Al₂Ni₂O₅(011) surface in C2/c, #15 / ML-r2SCAN+U / surface energy γ 1.54 J/m^2
LiF·2H₂O(010) surface in P2₁/c, #14 / ML-r2SCAN+rVV10 / surface energy γ 0.34 J/m^2
Y5Th3Ge6 in P1, (010) surface / ML-r²SCAN / surface energy γ 1.22 J/m^2
TiNb₇(111) surface in P4/mmm, #123 / ML-r2SCAN+rVV10 / surface energy γ 2.61 J/m^2
Ga₃Re(111) surface in Fm3̄m, #225 / ML-r²SCAN / surface energy γ 0.74 J/m^2
NaRuMg₂(331) surface in Fm3̄m, #225 / ML-GGA-PBEsol / surface energy γ 0.72 J/m^2
BiAuSc₂O₆(110) surface in Ibca, #73 / ML-r2SCAN+rVV10 / surface energy γ 0.90 J/m^2
Ca₂La₃GaNi₂(011̄) surface in P1, #1 / ML-r²SCAN / surface energy γ 0.70 J/m^2
LaAgIn₆(001) surface in P4/mmm, #123 / ML-r²SCAN / surface energy γ 0.63 J/m^2
C3A(011) surface in P2₁, #4 / ML-r²SCAN / surface energy γ 1.22 J/m^2
MoPt in Pmma, (010) surface / ML-r2SCAN+rVV10 / surface energy γ 2.95 J/m^2
HfMnB₃(010) surface in Cmcm, #63 / ML-r²SCAN / surface energy γ 2.49 J/m^2
ZrTaMo₂(010) surface in Imm2, #44 / ML-DFT-LDA / surface energy γ 2.67 J/m^2
NaZnPSe4 in I-4, (120) surface / ML-r2SCAN+rVV10 / surface energy γ 0.36 J/m^2
BLa3O6 in Ia-3, (111) surface / ML-GGA-PBEsol / surface energy γ 0.59 J/m^2
HoCoSi(021) surface in Pnma, #62 / ML-r²SCAN / surface energy γ 1.59 J/m^2